A fitted model's guesses for real and hypothetical materials

monolayer GeSe in contact with Zr(10-10)
functional: ML-r2SCAN+rVV10
unrelaxed W_sep: 5.2 J m⁻²